In0.125Al0.3125Ga0.5625As/SiGe (Ge fraction 0.625), coherently strained to (001)-oriented In0.875Al0.125P | ML-HSE06 with spin–orbit coupling (remark: this method failed a lab check) | electron barrier from the first layer into the second: -0.3 eV